Machine-learning estimates, not calculations

With surrogate r2SCAN+rVV10, we obtain for P4/mbm Mo3B2(201) on C2/m BaBiO3(010) (remark: this method failed a lab check: work of separation) an interfacial work of separation of 3.14 J m⁻².
With surrogate r2SCAN+rVV10, we obtain for hexagonal samarium(0001) deposited on orthorhombic CaAg(010) an interfacial work of separation of 1.33 J m⁻².
Calculations on rhombohedral lithium cobalt oxide (101̄4) deposited on cubic zinc aluminate (110) with surrogate r2SCAN+rVV10 yield an interfacial work of separation of 1.4 J m⁻².
With surrogate r2SCAN+rVV10, we obtain for cubic boron arsenide (110) deposited on trigonal CaMg₂Sb₂(0001) an interfacial work of separation of 0.48 J m⁻².
Calculations on antimony(0001) in contact with La-terminated lanthanum oxyorthosilicate (010) with surrogate r2SCAN+rVV10 (remark: this method failed a lab check: a work of adhesion's change between two substrates) yield an interfacial work of separation of 0.41 J m⁻².
Calculations on cubic niobium(110) deposited on orthorhombic silver thiophosphate (100) with surrogate r2SCAN+rVV10 (remark: this method failed a lab check: work of separation) yield an interfacial work of separation of 2.83 J m⁻².
With surrogate r2SCAN+rVV10, we obtain for cubic niobium carbide (100) deposited on tetragonal CoGa₃(001) an interfacial work of separation of 2.21 J m⁻².
With surrogate r2SCAN+rVV10, we obtain for P-3m1 Co2AlSi2(0001) on C2/m As2Te3(100) (remark: this method failed a lab check: work of separation) an interfacial work of separation of 0.58 J m⁻².
With surrogate r2SCAN+rVV10, we obtain for hexagonal beryllium(0001) deposited on orthorhombic silver thioarsenate (010) (remark: this method failed a lab check: work of separation) an interfacial work of separation of 1.46 J m⁻².
With surrogate r2SCAN+rVV10, we obtain for tetragonal cobalt distannide (101) deposited on tetragonal strontium hydride bromide (001) (remark: this method failed a lab check: work of separation) an interfacial work of separation of 0.25 J m⁻².
Calculations on cubic YPt₃(111) deposited on orthorhombic Li₂PdO₂(011) with surrogate r2SCAN+rVV10 (remark: this method failed a lab check: work of separation) yield an interfacial work of separation of 1.51 J m⁻².
With surrogate r2SCAN+rVV10, we obtain for tetragonal V₃S(101) deposited on tetragonal ditungsten boride (211) an interfacial work of separation of 4.57 J m⁻².
Calculations on tetragonal molybdenum dioxide (100) deposited on orthorhombic calcium metaniobate (010) with surrogate r2SCAN+rVV10 (remark: this method failed a lab check: work of separation) yield an interfacial work of separation of 0.91 J m⁻².
With surrogate r2SCAN+rVV10, we obtain for cubic LuIr₂(111) deposited on orthorhombic copper monotelluride (001) an interfacial work of separation of 1.66 J m⁻².
Calculations on La(001) on Nb2O5(110) (B-type pentoxide structure) with surrogate r2SCAN+rVV10 (remark: this method failed a lab check: a work of adhesion's change between two substrates) yield an interfacial work of separation of 2.66 J m⁻².
With surrogate r2SCAN+rVV10, we obtain for hexagonal Zr₃Al₃C₅(0001) deposited on cubic lithium(110) an interfacial work of separation of 2.08 J m⁻².
Calculations on hexagonal Pm(0001) deposited on cubic ZrMo₂(111) with surrogate r2SCAN+rVV10 yield an interfacial work of separation of 3.43 J m⁻².
Calculations on palladium(001) in contact with lead(II) oxide (001) with surrogate r2SCAN+rVV10 (remark: this method failed a lab check: a work of adhesion's change between two substrates) yield an interfacial work of separation of 1.36 J m⁻².
Calculations on Fm-3m Al(111) on Pm-3n Nb3Au(100) with surrogate r2SCAN+rVV10 yield an interfacial work of separation of 3.42 J m⁻².
Calculations on P6422 TaSi2(0001) on Pmmn CuTe(001) with surrogate r2SCAN+rVV10 yield an interfacial work of separation of 1.2 J m⁻².
With surrogate r2SCAN+rVV10, we obtain for Pm-3m Sc3InN(100) on Fd-3m Lu2Ti2O7(100) (remark: this method failed a lab check: work of separation) an interfacial work of separation of 1.83 J m⁻².
Calculations on cubic ThRh₃(100) deposited on cubic zinc selenide (110) with surrogate r2SCAN+rVV10 (remark: this method failed a lab check: work of separation) yield an interfacial work of separation of 2.43 J m⁻².
With surrogate r2SCAN+rVV10, we obtain for Ti(0001) on Al-ended Ti2AlN(0001) (211 MAX structure) (remark: this method has passed no lab check, and failed one on pairs that react) an interfacial work of separation of 3.92 J m⁻².
Calculations on Pbca ZnAs(001) on C2/m Ga2O3(100) with surrogate r2SCAN+rVV10 yield an interfacial work of separation of 0.48 J m⁻².
Calculations on cubic sodium fluoride (100) deposited on tetragonal lithium hydroxide (001) with surrogate r2SCAN+rVV10 yield an interfacial work of separation of 0.37 J m⁻².
Calculations on tetragonal TaNi₂(001) deposited on cubic TbMg(110) with surrogate r2SCAN+rVV10 yield an interfacial work of separation of 3.35 J m⁻².
With surrogate r2SCAN+rVV10, we obtain for trigonal tantalum hemicarbide (011̄1) deposited on tetragonal V₈N(110) an interfacial work of separation of 4.61 J m⁻².
With surrogate r2SCAN+rVV10, we obtain for cubic germanium(100) deposited on cubic strontium zirconate (110) an interfacial work of separation of 1.22 J m⁻².
With surrogate r2SCAN+rVV10, we obtain for cubic Pd₃Sn(111) deposited on rhombohedral yttrium oxyfluoride (0001) (remark: this method failed a lab check: work of separation) an interfacial work of separation of 0.41 J m⁻².
With surrogate r2SCAN+rVV10, we obtain for tetragonal zinc fluoride (110) deposited on cubic cesium hexachlorostannate (100) an interfacial work of separation of 0.2 J m⁻².
With surrogate r2SCAN+rVV10, we obtain for Fd-3m LaMg2(111) on P63/mmc Pt2Si3(0001) an interfacial work of separation of 2.88 J m⁻².
Calculations on Pm-3m AuZn(100) on Fm-3m HoS(100) with surrogate r2SCAN+rVV10 yield an interfacial work of separation of 1.73 J m⁻².